Machine-learning estimates, not calculations

Within ML-estimated HSE06, a magnesium–vacancy defect pair (Mg_In–V_Ga) in CuAu-I ordered In0.5Ga0.5As (P-4m2, #115) (ordered alloy) is found to have an E_bind (Mg_In′ + V_Ga′ ⇌ (Mg_In-V_Ga)′′, > 0 is attractive) of -0.08 eV.

A boron–vacancy defect pair (B_W–V_Se) in 2H-WSe2 was studied in ML-HSE06 (remark: shallow levels aren't counted), where its (0/-2) CTL above the VBM equals 0.68 eV.

Hf on Ti's site next to Te on O's site in rutile TiO2 (P42/mnm) was studied in ML-HSE06 (remark: shallow levels aren't counted), where its (+4/+2) CTL above the VBM equals 1.05 eV.

Within ML-HSE06, a vacancy of C next to interstitial F in 4H-SiC (P63mc) (remark: shallow levels aren't counted) is found to have a (+2/+1) CTL above the VBM of 0.5 eV.

Within estimated HSE06, a lanthanum–oxygen defect pair (La_Si–O_N) in sinoite (Si2N2O) (remark: shallow levels aren't counted) is found to have a (+1/0) CTL below the CBM of 5.94 eV.

Interstitial Be next to interstitial Cu in α-Al2O3 (R-3c) was studied in surrogate HSE06, where its E_bind (Fermi level at the valence band maximum, > 0 is attractive) equals -1.67 eV.

A palladium–oxygen defect pair (Pd_Si–O_i) in diamond cubic Si was studied in ML-HSE06, where its E_bind (Fermi level at the conduction band minimum, > 0 is attractive) equals 0.48 eV.

A beryllium–carbon defect pair (Be_Ga–C_i) in beta-Ga2O3 was studied in surrogate HSE06, where its E_bind (neutral pair from neutral constituents, > 0 is attractive) equals 3.44 eV.

Within ML-HSE06, Ti on Hf's site next to interstitial Fe in HfO2 (Pca21) is found to have an E_bind (Ti_Hf′′ + Fe_i′′ ⇌ (Ti_Hf-Fe_i)′′′′, > 0 is attractive) of -0.05 eV.

Interstitial Cu next to interstitial F in α-quartz SiO2 (P3221) was studied in ML-HSE06 (remark: shallow levels aren't counted), where its (+1/0) CTL above the VBM equals 2.53 eV.

Ga on Mg's site next to interstitial Cu in MgO (Fm-3m) was studied in ML-HSE06, where its E_bind (Ga_Mg′ + Cu_i′ ⇌ (Ga_Mg-Cu_i)′′, > 0 is attractive) equals 0.48 eV.

Within estimated HSE06, a manganese–scandium defect pair (Mn_Zn–Sc_Zn) in sphalerite ZnTe is found to have an E_bind (Fermi level at the valence band maximum, > 0 is attractive) of 0.02 eV.

B on Zr's site next to Cl on O's site in monoclinic ZrO2 (P21/c) was studied in surrogate HSE06, where its E_bind (neutral pair from neutral constituents, > 0 is attractive) equals 5.93 eV.

An arsenic–copper defect pair (As_Ga–Cu_i) in cubic GaP was studied in ML-estimated HSE06, where its E_bind (As_Ga^{×} + Cu_i^{•} ⇌ (As_Ga-Cu_i)^{•}, > 0 is attractive) equals 0.54 eV.

Within ML-predicted HSE06, a germanium–silicon defect pair (Ge_Ga–Si_O) in ZnGaInO4 (P2/m, #10) (ordered alloy) (remark: shallow levels aren't counted) is found to have a (+5/+3) CTL above the VBM of 1.15 eV.

A carbon–lithium defect pair (C_O–Li_Zr) in ordered Hf0.5Zr0.5O2 (Pc, #7) (ordered alloy) was studied in ML-HSE06 (remark: shallow levels aren't counted), where its (+5/+3) CTL above the VBM equals 1.13 eV.